Rough figures, taken from calculations and perturbed at random.

Approximate HSE predicts the binding energy (positive if they attract) (between neutral defects) for a B-for-Ga substitution complexed with a Cd-for-Ga substitution (B_Ga–Cd_Ga) in wurtzite GaN to be about -0.02 eV.
Estimated migration barrier (within the (0 0 1) plane) for Fe_i migration in 4H-SiC (#186, q=+2) (remark: At the highest saddle the closed shell isn't the lowest electronic state; If the spin changes on the way, to 4 unpaired electrons, the barrier in r2SCAN could be as low as 2.48 eV; If the spin changes on the way, to 4 unpaired electrons, the barrier in HSE06 could be as low as 2.27 eV; If the spin changes on the way, to 2 unpaired electrons, the barrier in r2SCAN in the smaller cell could be as low as 2.63 eV) (approximate r²SCAN): 2.97 eV.
Note that the approximate r²SCAN segregation energy (from the interior of Si) for N in place of Ge or Si at the interface of Si0.5Ge0.5 on Si(111) (1.95×10¹⁴ per cm²) (remark: another sort of site lies lower; the alloy is an ordered stand-in) is about -0.18 eV.
Next is Mn in place of Al, Ga or In at the interface of In0.5Al0.5As on In0.5Ga0.5As(001) (1.44×10¹⁴ per cm²), where approximate HSE puts the energy relative to the main interface site (in place of Ga, in the fourth atomic layer of In0.5Ga0.5As) at about 0.02 eV.
We report the approximate HSE06 with spin–orbit coupling segregation energy from the bulk for sample 23 of silicon contacted by amorphous Ti0.50Si0.50 with the Si atom at site 2 of plane 1 (adjacent to 3 Ti and 3 Si) replaced by Sn as about -0.12 eV.
The approximate HSE06 with spin–orbit coupling value of the electron barrier from the first layer into the second for HgZnSe (Hg fraction 0.6875)/MgSTe (Te fraction 0.375) (substrate: InP(001)) is about 2.11 eV.
This section concerns a Cl-for-Se substitution complexed with a Cl-for-Se substitution (Cl_Se–Cl_Se) in 2H-WSe2 (#194), whose metastable transition level below conduction band (+1/0) in approximate HSE is about 0.77 eV.
Evaluating the binding energy (positive if they attract) (S_N(0) + S_N(0) → S_N–S_N(0)) for a S-for-N substitution complexed with a S-for-N substitution (S_N–S_N) in w-AlN with approximate HSE gives 0.28 eV.
Based on approximate HSE, the energy relative to the main interface site (in place of Si, in the second atomic layer of Si0.5Ge0.5) for Tl in place of Ge or Si at the interface of Si0.5Ge0.5 on Si(110) (1.19×10¹⁴ per cm²) (remark: the alloy is an ordered stand-in) is estimated at 0.02 eV.
If you need the work of separation for Fm-3m GeTe(110) on Fd-3m Lu2Ti2O7(110), approximate r2SCAN+rVV10 gives about 0.63 J/m².
The approximate HSE result for the transition level above valence band (+2/+1) of Al on Zr's site next to Ti on Hf's site in HfZrO4 (Pc, an ordered alloy) (remark: the host may rearrange around Al_Zr–Ti_Hf(+1); the host may rearrange around Al_Zr–Ti_Hf(+2)) is about 0.49 eV.
